## 1L PdSe2/Pt(111)
ML-r2SCAN+rVV10 with HSE06 band edges results
remark: this method failed a lab check
n-type Schottky barrier height: 1.0 eV

## 1L TiS3/Ru(0001)
ML-r2SCAN+rVV10 with HSE06 band edges results
remark: this method failed a lab check
n-type Schottky barrier height: 0.1 eV

## monolayer SnSe2 on HfSiS
ML-r2SCAN+rVV10 with HSE06 band edges results
remark: this method failed a lab check
n-type Schottky barrier height: 0.2 eV

## 1L WSi2N4/Cu(111)
ML-r2SCAN+rVV10 with HSE06 band edges results
remark: this method failed a lab check
n-type Schottky barrier height: 1.2 eV

## 1L MoSi2N4/TiS2
ML-r2SCAN+rVV10 with HSE06 band edges results
remark: this method failed a lab check
n-type Schottky barrier height: 1.9 eV

## 1L ZrNCl/VN(100)
ML-r2SCAN+rVV10 with HSE06 band edges results
remark: this method failed a lab check
n-type Schottky barrier height: 0.1 eV

## 1L MoSe2/TiN(110)
ML-r2SCAN+rVV10 with HSE06 band edges results
remark: this method failed a lab check
n-type Schottky barrier height: 0.4 eV

## 1L MoSe2/Pb(110)
ML-r2SCAN+rVV10 with HSE06 band edges results
remark: this method failed a lab check
n-type Schottky barrier height: 0.5 eV

## 1L MoSi2N4/NbSe2
ML-r2SCAN+rVV10 with HSE06 band edges results
remark: this method failed a lab check
n-type Schottky barrier height: 1.9 eV

## monolayer α-In2Se3 (tetrahedral In down) on Ta2Se
ML-r2SCAN+rVV10 with HSE06 band edges results
remark: this method failed a lab check
n-type Schottky barrier height: 0.1 eV

## 1L PdS2/CuZn(110)
ML-r2SCAN+rVV10 with HSE06 band edges results
remark: this method failed a lab check
n-type Schottky barrier height: 0.6 eV

## 1L Bi2Se3/Pd(111)
ML-r2SCAN+rVV10 with HSE06 band edges results
remark: this method failed a lab check
n-type Schottky barrier height: -0.5 eV

## monolayer MoTe2 on Sb(01-12)
ML-r2SCAN+rVV10 with HSE06 band edges results
remark: this method failed a lab check
n-type Schottky barrier height: 0.5 eV

## 1L PtTe2/In(101)
ML-r2SCAN+rVV10 with HSE06 band edges results
remark: this method failed a lab check
n-type Schottky barrier height: 0.6 eV

## monolayer BiOBr on ZrTe2
ML-r2SCAN+rVV10 with HSE06 band edges results
remark: this method failed a lab check
n-type Schottky barrier height: 0.1 eV

## 1L MoS2/Pt(100)
ML-r2SCAN+rVV10 with HSE06 band edges results
remark: this method failed a lab check
n-type Schottky barrier height: 0.9 eV

## 1L ZrS2/ZrC(100)
ML-r2SCAN+rVV10 with HSE06 band edges results
remark: this method failed a lab check
n-type Schottky barrier height: 0.3 eV

## 1L α-In2Se3 (octahedral In down)/graphite
ML-r2SCAN+rVV10 with HSE06 band edges results
remark: this method failed a lab check
n-type Schottky barrier height: -0.2 eV

## 1L PbI2/HfSiS
ML-r2SCAN+rVV10 with HSE06 band edges results
remark: this method failed a lab check
n-type Schottky barrier height: 0.5 eV

## 1L MoS2/Ti3C2Cl2
ML-r2SCAN+rVV10 with HSE06 band edges results
remark: this method failed a lab check
n-type Schottky barrier height: 0.5 eV

## 1L GaSe/VTe2
ML-r2SCAN+rVV10 with HSE06 band edges results
remark: this method failed a lab check
n-type Schottky barrier height: 1.4 eV

## 1L MoSi2N4/NiSi2(110)
ML-r2SCAN+rVV10 with HSE06 band edges results
remark: this method failed a lab check
n-type Schottky barrier height: 0.9 eV

## 1L Bi2Se3/Cu(110)
ML-r2SCAN+rVV10 with HSE06 band edges results
remark: this method failed a lab check
n-type Schottky barrier height: -0.8 eV

## 1L PdS2/Zr(0001)
ML-r2SCAN+rVV10 with HSE06 band edges results
remark: this method failed a lab check
n-type Schottky barrier height: 1.4 eV